According to ML-r²SCAN, orthorhombic YBaF5 in P212121, No. 19 has an energy of zero-point lattice vibrations of 43.4 meV atom⁻¹. At the ML-r²SCAN level, Co3NiP2 in Pmc21 shows an energy of zero-point lattice vibrations of 48.4 meV atom⁻¹. At the ML-r²SCAN+rVV10 level, monoclinic AuCoCuSe3 in P2/m, No. 10 shows an energy of zero-point lattice vibrations of 29.5 meV atom⁻¹. According to ML-r²SCAN, modderite (cobalt monoarsenide) has an energy of zero-point lattice vibrations of 36.2 meV atom⁻¹. At the ML-r²SCAN level, Eu2YNbO6 in I4/m shows an energy of zero-point lattice vibrations of 53.1 meV atom⁻¹. According to ML-r²SCAN+rVV10, tetragonal InGaZnTe4 in I-4, No. 82 has an energy of zero-point lattice vibrations of 22.1 meV atom⁻¹. At the ML-r²SCAN+rVV10 level, orthorhombic AlBa3S4Br in Pnma, No. 62 shows an energy of zero-point lattice vibrations of 31.7 meV atom⁻¹. At the ML-r²SCAN+U level, orthorhombic FeCrSr2P4O16 in Pna21, No. 33 shows an energy of zero-point lattice vibrations of 88 meV atom⁻¹. According to ML-r²SCAN+rVV10, orthorhombic ScCdYTe4 in Imma, No. 74 has an energy of zero-point lattice vibrations of 21.2 meV atom⁻¹. At the ML-r²SCAN+U level, BaSr2Ca2Si4O14 in P21/c shows an energy of zero-point lattice vibrations of 78 meV atom⁻¹. At the ML-r²SCAN+U level, La6CuPd4Rh4O25 in P-4m2 shows an energy of zero-point lattice vibrations of 62.3 meV atom⁻¹. At the ML-r²SCAN level, orthorhombic PrNaF4 in Cmcm, No. 63 shows an energy of zero-point lattice vibrations of 43.1 meV atom⁻¹.